These calculated values have been blurred a little, so none is exact

approximate HSE06 run on monoclinic HfO2 (P21/c), Ta occupying one Hf site as a nearest neighbour of the Al-on-Hf substitution (remark: the host may rearrange around Al_Hf–Ta_Hf(+2); the host may rearrange around Al_Hf(+1)) finished: binding energy of the complex formed via Al_Hf(+1) + Ta_Hf(+1) → Al_Hf–Ta_Hf(+2) = -0.26 eV